Neural-network predictions for possibly hypothetical materials.

Calculations on the (001) surface of GeAsO [Pnna] with ML-r2SCAN+rVV10 yield a valence band maximum below the vacuum level of 6.21 eV.

Calculations on MnRuAs [P21/c] with ML-r2SCAN yield a plasma frequency ω_p of 1.86 eV.

Calculations on Ba1 H8 K2 Ni1 [No. 164] with ML-r2SCAN yield an effective hole mass of 0.95 m_e.

Calculations on Rh1 Ta6 Ti5 [No. 65] with ML-r2SCAN+rVV10 yield a bulk modulus of 168 GPa.

Calculations on Al1 P1 Pt6 Sr2 [No. 166] with ML-r2SCAN yield a ΔE_f of -0.92 eV/atom.

With ML-r2SCAN, we obtain for Hf1 Mn2 Nb1 [No. 139] a shear modulus μ of 57 GPa.

Calculations on a (221) slab of In1 N1 Pb3 [No. 221] with ML-RPBE yield a RPBE E_ad(CO) of -0.50 eV.

With ML-HSE06+SOC, we obtain for the interface of In0.0625Ga0.9375As with Al0.0625Ga0.9375As, (001) orientation, at the in-plane lattice constant of AlAs (remark: this method failed a lab check) a hole barrier from In0.0625Ga0.9375As into Al0.0625Ga0.9375As of 0.06 eV.

With ML-r2SCAN, we obtain for rhodium dissolved at low concentration in bcc chromium metal an enthalpy of solution from the pure element of 0.19 eV.

Calculations on a (010) slab of Cu1 O6 P2 [No. 61] with ML-r2SCAN+U+rVV10 yield a valence band maximum below the vacuum level of 8.65 eV.

With ML-r2SCAN, we obtain for a (010) slab of Cu5 Mg2 S6 Tm1 [No. 12] (from the bulk band edges) (remark: 4f levels left out) a valence band maximum below the vacuum level of 4.73 eV.

With ML-r2SCAN+rVV10, we obtain for Hf1 Mn2 Se4 [No. 13] a predicted VBM–CBM gap of 0.62 eV.

Calculations on calcium peroxide [No. 58] with ML-HSE06 yield an electronic dielectric constant of 2.80.

With ML-HSE06+SOC, we obtain for the interface of InN with In0.0625Al0.8125Ga0.125N, (10−10) orientation, at the in-plane lattice constant of Al0.1875Ga0.8125N (remark: this method failed a lab check) an electron barrier from InN into In0.0625Al0.8125Ga0.125N of 1.72 eV.

With ML-r2SCAN+rVV10, we obtain for the W(110)/K2NiF4-structured Sr2TiO4(001) interface (remark: this method failed a lab check) a work of separation (WoS) of 1.38 J/m^2.

Calculations on amorphous Hf61Ta17Al13Fe9 oxide with ML-r2SCAN+rVV10 (remark: a learned potential made the glass) yield a formation energy of -3.43 eV/atom.